Neural-network predictions

| Crystal | Space group | Case | Method | Remark | Result |
|---|---|---|---|---|---|
| tetragonal Sc4BBi2 | I4/mmm, no. 139 | - | ML-DFT (r2SCAN) | - | ΔHf -0.71 eV atom⁻¹ |
| silicon boron magnesium oxynitride glass (B/(Si+B+Mg) = 0.18, Mg/(Si+B+Mg) = 0.17, N/(N+O) = 0.44) | - | - | ML-DFT (r2SCAN) | a learned potential made the glass | ε(0) 6.68 |
| cubic MnV6Cu3Se14 | Fd-3m, no. 227 | - | ML-DFT (r2SCAN) | - | estimated E_gap 0.00 eV |
| Mg3Os3O8 | C2/m | - | ML-hybrid DFT (HSE06) | - | estimated E_gap 0.92 eV |
| tetragonal Mg3SiO5 | P4/ncc, no. 130 | - | ML-DFT (r2SCAN) | - | static εr 9.2 |
| rhombohedral Mn3Zn7 | R-3c, no. 167 | - | ML-PBEsol+SOC | - | electrical resistivity at 300 K 60 μΩ-cm |
| monoclinic ordered Na0.5Li0.5CuCl3 | C2/c, no. 15 | - | ML-r²SCAN+rVV10 | - | hole effective mass 8.0 mₑ |
| amorphous Ir78Mg22 oxide | - | - | ML-r²SCAN+rVV10 | a learned potential made the glass | Young modulus 95 GPa |
| trigonal Rb3Na2HfF9 | P-3m1, no. 164 | - | ML-DFT (r2SCAN) | - | estimated E_gap 7.62 eV |
| triclinic Na2NpMo2O10 | P-1, no. 2 | - | ML-hybrid DFT (HSE06) | - | estimated E_gap 3.77 eV |
| monoclinic CdP2 | P2_1/c, no. 14 | H in an interstitial position | an ML model of the study of a defect (r²SCAN, against HSE06's band edges) | further charges may be stable | defect formation energy at mid-gap under the most favorable growth conditions 1.51 eV |
| Hf3Ag2Sn3Te2S9 | C2/m | - | ML-r²SCAN+rVV10 | - | incompressibility 39.2 GPa |
| SnMnRu2N | P4/mmm | - | ML-DFT (r2SCAN) | - | rigidity modulus 101 GPa |
| tetragonal Lu2HfSnSe6 | P4mm, no. 99 | - | ML-r²SCAN+rVV10 | - | ΔHf -1.50 eV atom⁻¹ |
| orthorhombic RhNb5AlSn | Pmm2, no. 25 | - | ML-DFT (r2SCAN) | - | rigidity modulus 79 GPa |
| orthorhombic Sr4Mn3AlO10 | Pbcm, no. 57 | - | ML-r²SCAN+U | - | ΔHf -2.81 eV atom⁻¹ |
| monoclinic C4H12N14O2 | P2_1/c, no. 14 | - | ML-r²SCAN+rVV10 | - | estimated E_gap 3.59 eV |
| cubic Sc6Os7Al8Si8 | Fm-3m, no. 225 | - | ML-DFT (r2SCAN) | - | ΔHf -0.72 eV atom⁻¹ |
| triclinic LaRhGe2 | P-1, no. 2 | neutral Rh vacancy defect, Rh-rich conditions | ML-DFT (r2SCAN) | - | formation enthalpy 2.13 eV |
| non-crystalline Zr0.69Sb0.31 | - | - | ML-r²SCAN+rVV10 | a learned potential made the glass | mass density ρm 6.71 g/cm3 |
| monoclinic Hf2CuGa2(100) | C2/m, no. 12 | - | ML-DFT (r2SCAN) | - | r²SCAN ΔE_ads(O) -2.31 eV |
| rhombohedral Al3Se4 | R-3m, no. 166 | neutral Se vacancy defect, Se-rich conditions | ML-r²SCAN+rVV10 | - | formation enthalpy 2.70 eV |
| Zr2ZnFe3Ge5 | P42/mnm | (101) surface | ML-DFT (r2SCAN) | - | E_vac − EF 4.39 eV |
| amorphous SiO2/HfO2 interface modified by a layer of zirconium oxide | - | - | ML-DFT (r2SCAN) | a learned potential made the glass; this method failed a lab check; the HfO2 is largely crystalline | ΔVt -0.091 V |